Estimates, from a fitted model

# ML-estimated bandgap [eV]; ML-estimated mean atomic volume [Å^3]; ML-estimated formation energy [eV/atom]; ML-estimated highest phonon frequency ω_max [cm⁻¹]
Al0.01In0.99As: 0.41, 28, -0.30, 255
AgBiTe6Sn2: 0.27, 32, -0.21, 169
As0.2P0.8 (space group Cmce, no. 64): 0.19, 19.9, -0.04, 468
Bi9Se5.1Te0.9O7.5: 0.72, 21, -0.9, 441
SrAg2SiSe4: 1.60, 25, -0.9, 402
TaAl8O8: 2.89, 11.4, -2.7, 753
SnC10 (space group Im-3, no. 204): 3.16, 8.5, 0.52, 1463
Bi0.46Sb1.54Se2.52S0.48: 0.99, 27, -0.26, 258
GaSe0.83Te0.17: 1.90, 25, -0.77, 306
Cd0.495Hg0.005In2.25Ag0.25Te4: 0.75, 34, -0.40, 188
Cs2Ho2SnSe6: 1.91, 32, -1.6, 248
HfSe2.7S0.3: 1.16, 23, -1.3, 342
CdS0.64Se0.36: 2.10, 26, -0.76, 287
Dy1.4Er0.6SnS5: 1.50, 21, -1.7, 363
Yb4Ti(TeO)4: 0.46, 21, -2.5, 512
Be(AgSe)3: 1.45, 21, -0.33, 495